| formula | symmetry | case | theory | remark | result |
|---|---|---|---|---|---|
| Ca7NbGe2N9 | P21/m | (101) surface | ML-r2SCAN meta-GGA | - | E_surf 1.1 J/m² |
| Fe3Ni13 | P4/mmm, #123 | - | ML-r2SCAN meta-GGA | - | electron-phonon resistivity at 300 K 2.8 μΩ·cm |
| film of Ag(111) on ZrSi(111) (FeB type) | - | - | ML-r2SCAN+rVV10 | this method failed a lab check | ideal work of separation 2.1 J/m² |
| TmNiC2 | Amm2, #38 | (001) face | ML-r2SCAN meta-GGA | - | work function 2.9 eV |
| Hf2CrSi2O | Pmmn, #59 | - | ML-DFT-LDA | - | modulus of rigidity (G) 113 GPa |
| amorphous Al40Ge33W27 oxynitride with 5% N | - | - | ML-r2SCAN meta-GGA | a learned potential made the glass | εs 8 |
| Pt | - | Sn at infinite dilution | ML-r2SCAN meta-GGA | - | enthalpy of solution from the pure element -1.4 eV |
| BaO | Fm-3m | interstitial H | an ML model of the study of a defect (r2SCAN, against HSE06's band edges) | further charges may be stable | defect formation enthalpy at mid-gap EF under the growth conditions most favourable to the defect 0.4 eV |
| rhombohedral GeTe(11-20) grown on KPrS2(0001) | - | - | ML-r2SCAN+rVV10 with HSE06 band edges | 4f levels left out | band offset VBM(GeTe) − VBM(KPrS2) -0.2 eV |
| CuMg6PdO8 | P4/mmm, #123 | - | ML-r2SCAN+U | - | bulk modulus 170 GPa |
| Cu2ZnSnSe4 | I-4 | Pr on Cu's site | ML-r2SCAN with HSE06 band edges | further charges may be stable; 4f levels left out | (0/+1) donor level above the valence band 0.8 eV |
| stack with a mixed oxide of carbon (75%) and lutetium (25%) between amorphous SiO2 and amorphous HfO2 | - | - | ML-r2SCAN meta-GGA | a learned potential made the glass; this method failed a lab check; the HfO2 is largely crystalline | Vth shift -0.46 V |